We used a machine-learned model to estimate what the named method would give for every value below; these are not calculations or measurements. Some random noise has been added.

Evaluating the complex binding energy (sum of the two neutral formation energies minus that of the neutral pair) for the first-neighbour pair formed by an adsorbed O atom and the Bi_Se substitutional defect in monolayer WSe2 with surrogate HSE06 gives about -0.20 eV.
For reference, the surrogate HSE06 pair binding energy (neutral charge states, negative if unbound) for an interstitial Mo atom paired with Zr at a site normally held by In at nearest-neighbour distance in InGaAs2 (P-4m2) is about 1.1 eV.
Surrogate HSE06 complex binding energy (sum of the two neutral formation energies minus that of the neutral pair) for the 1NN complex of P substituting for O with one H atom in place of a host O atom in Al2O3 (C2/m): 1.1 eV.
Checked the surrogate HSE06 defect-pair binding energy (all species neutral, positive for attraction) for the first-neighbour pair formed by Y at a site normally held by La and substitutional Nb on the Al site in rhombohedral LaAlO3 and got about 0.50 eV.
For the binding energy of one Pt atom in place of a host Y atom and the Sc interstitial on neighbouring sites in Y2O3 (Ia-3) (remark: all defects neutral), surrogate HSE06 yields 5.5 eV.
The short answer is that the surrogate HSE06 complex binding energy (sum of the two neutral formation energies minus that of the neutral pair) for zinc-blende GaP containing W at a site normally held by Ga and an extra Pd atom between lattice sites as nearest neighbours is 0.7 eV.
Using surrogate HSE06, we find that the neutral-state binding energy for the first-neighbour pair formed by Sr substituting for W and substitutional Zn on the W site in WSe2 (P63/mmc) is 0.8 eV.
System: the nearest-neighbour pair of Cr on the Ca sublattice and an interstitial Ag atom in CaF2; functional: surrogate HSE06; neutral binding energy (referenced to the two isolated neutral defects, positive if pairing is favoured): 0.58 eV.
The short answer is that the surrogate HSE06 binding energy for one N atom in an interstitial position as a nearest neighbour of a single P atom replacing Ti in rutile TiO2 (remark: all defects neutral) is 3.2 eV.
In this work, the pair binding energy (neutral charge states, negative if unbound) for the 1NN complex of one Ca atom in place of a host Ge atom with the Cl-on-O substitution in quartz-type GeO2 at the surrogate HSE06 level is 5.80 eV.
Surrogate HSE06 puts the pair binding energy (energy of the isolated neutral defects minus that of the neutral pair) for a single Ag interstitial and interstitial H on neighbouring sites in zinc-blende ZnS at 1.2 eV.
For a pair of adjacent defects in In0.5Ga0.5As, with In and Ga in alternate (001) planes (the real alloy is mostly random) comprising Cl on the As sublattice and the Ge-on-Ga substitution (remark: all defects neutral), we find the surrogate HSE06 pairwise binding energy to be 0.5 eV.
